Learned estimates of DFT results for materials that may not exist (not calculations):

formula & functional & remark & valence-band edge of PbZr0.25Sn0.75O3 above that of La0.5Y0.5ScO3 [eV] \\
\hline
junction between PbZr0.25Sn0.75O3 and La0.5Y0.5ScO3 on a (001) LaInO3 substrate & an ML model of a dielectric-dependent hybrid + spin-orbit coupling & this method failed a lab check & 0.50 \\